Machine-learning estimates, not calculations

formula & method & remark & work of separation per unit area [J/m²] \\
\hline
Si2N2O(010) (Cmc21) deposited on SrCaGe(100) (Pnma) & ML-estimated r²SCAN+rVV10 & - & 2.4 \\
P-421c Pd4Se(001) on P63/mmc Dy(10-10) & ML-estimated r²SCAN+rVV10 & - & 4.1 \\
NiS(10-11) (R3m) deposited on Na2PtO2(011) (Immm) & ML-estimated r²SCAN+rVV10 & this method failed a lab check: work of separation & 0.7 \\
Pm-3n Mo3Ge(111) on Pnma Ca2GeO4(101) & ML-estimated r²SCAN+rVV10 & this method failed a lab check: work of separation & 1.5 \\
TbHg(111) (Pm-3m) deposited on GaSe(0001) (P-6m2) & ML-estimated r²SCAN+rVV10 & this method failed a lab check: work of separation & 1.3 \\
Gd2Sn2O7(110) (Fd-3m) deposited on Ca3VN3(100) (Cmcm) & ML-estimated r²SCAN+rVV10 & - & 1.5 \\
Ba3As2O8(01-12) (R-3m) deposited on SnO2(100) (P42/mnm) & ML-estimated r²SCAN+rVV10 & - & 1.2 \\
PmPo(100) (Fm-3m) deposited on CoSn2(110) (I4/mcm) & ML-estimated r²SCAN+rVV10 & - & 1.3 \\
Cs(110) (Im-3m) deposited on HfRu(100) (Pm-3m) & ML-estimated r²SCAN+rVV10 & - & 1.1 \\
V(100) (Im-3m) deposited on ZrRh3(100) (Pm-3m) & ML-estimated r²SCAN+rVV10 & - & 5.7 \\
Pnma BeAl2O4(100) on P212121 BeO2H2(011) & ML-estimated r²SCAN+rVV10 & - & 1.5 \\
Pt2B(0001) (P63/mmc) deposited on La(0001) (P63/mmc) & ML-estimated r²SCAN+rVV10 & - & 3.6 \\